Estimates for ideal, clean interfaces

| Formula | Method | Remark | Result |
|---|---|---|---|
| NbAu2(10-11) with a holmium monosulfide (100) overlayer | surrogate r2SCAN+rVV10 | - | work per unit area to separate the interface into two free surfaces 2.04 J/m2 |
| potassium arsenide (10-10) with a palladium monosilicide (011) overlayer | surrogate r2SCAN+rVV10 | this method failed a lab check: work of separation | work per unit area to separate the interface into two free surfaces 1.15 J/m2 |
| scandium(III) sulfide (001) with a Ti8C5(01-12) overlayer | surrogate r2SCAN+rVV10 | this method failed a lab check: work of separation | work per unit area to separate the interface into two free surfaces 1.4 J/m2 |
| TmAu(100) with a hafnium disilicide (010) overlayer | surrogate r2SCAN+rVV10 | - | work per unit area to separate the interface into two free surfaces 3.72 J/m2 |
| hexagonal gallium nitride (10-10) with an ilmenite-type calcium stannate (01-12) overlayer | surrogate r2SCAN+rVV10 | - | work per unit area to separate the interface into two free surfaces 1.29 J/m2 |
| ZrNi3(0001) with a TaNi3(100) overlayer | surrogate r2SCAN+rVV10 | - | work per unit area to separate the interface into two free surfaces 5 J/m2 |
| TmAu(111) with an aluminum diboride (10-11) overlayer | surrogate r2SCAN+rVV10 | - | work per unit area to separate the interface into two free surfaces 2.51 J/m2 |
| Fm-3m Co2MnGe(111) on Pm-3m LaPb3(100) | surrogate r2SCAN+rVV10 | - | work per unit area to separate the interface into two free surfaces 2.66 J/m2 |
| TmTl(100) with a hafnium(0001) overlayer | surrogate r2SCAN+rVV10 | - | work per unit area to separate the interface into two free surfaces 3 J/m2 |
| antimony telluride (0001) with a hexagonal boron nitride (0001) overlayer | surrogate r2SCAN+rVV10 | - | work per unit area to separate the interface into two free surfaces 0.26 J/m2 |
| RbDyO2(10-11) with a zinc oxide (10-10) overlayer | surrogate r2SCAN+rVV10 | - | work per unit area to separate the interface into two free surfaces 0.72 J/m2 |
| Fm-3m Rh(111) on R-3m CuRhO2(11-20) | surrogate r2SCAN+rVV10 | this method failed a lab check: work of separation | work per unit area to separate the interface into two free surfaces 2.79 J/m2 |
| CaNb2O4(010) with an yttrium hexaboride (111) overlayer | surrogate r2SCAN+rVV10 | this method failed a lab check: work of separation | work per unit area to separate the interface into two free surfaces 0.96 J/m2 |
| Fm-3m ThP(100) on Pm-3m MgAg(100) | surrogate r2SCAN+rVV10 | - | work per unit area to separate the interface into two free surfaces 1.45 J/m2 |
| Pm-3m TiRu(111) on I4/m Nb5Te4(100) | surrogate r2SCAN+rVV10 | - | work per unit area to separate the interface into two free surfaces 2.39 J/m2 |
| dinickel boride (101) with a fcc cobalt(100) overlayer | surrogate r2SCAN+rVV10 | - | work per unit area to separate the interface into two free surfaces 4.43 J/m2 |
| BaAg5(0001) with a Zr3AlN(001) overlayer | surrogate r2SCAN+rVV10 | - | work per unit area to separate the interface into two free surfaces 2.24 J/m2 |
| Pnma NiSi(111) on Pnma Pt3Ge2(100) | surrogate r2SCAN+rVV10 | - | work per unit area to separate the interface into two free surfaces 3.5 J/m2 |
| molybdenum digermanide (100) with an yttrium monosilicide (001) overlayer | surrogate r2SCAN+rVV10 | - | work per unit area to separate the interface into two free surfaces 1.97 J/m2 |
| Im-3m Cs(111) on P-6m2 WC(10-11) | surrogate r2SCAN+rVV10 | - | work per unit area to separate the interface into two free surfaces 0.76 J/m2 |
| Pnma NiGe(101) on R-3m YOF(01-12) | surrogate r2SCAN+rVV10 | this method failed a lab check: work of separation | work per unit area to separate the interface into two free surfaces 0.82 J/m2 |
| lithium chloride (110)–lead(001) interface | surrogate r2SCAN+rVV10 | this method failed a lab check: a work of adhesion's change between two substrates | reversible work per unit area to separate the interface into two free surfaces 0.27 J/m2 |
| Fm-3m Ni(111) on Pm-3m Sr3SnO(100) | surrogate r2SCAN+rVV10 | - | work per unit area to separate the interface into two free surfaces 2.18 J/m2 |
| P4/mmm FePt(101) on P-31m SrSb2O6(11-20) | surrogate r2SCAN+rVV10 | this method failed a lab check: work of separation | work per unit area to separate the interface into two free surfaces 1.98 J/m2 |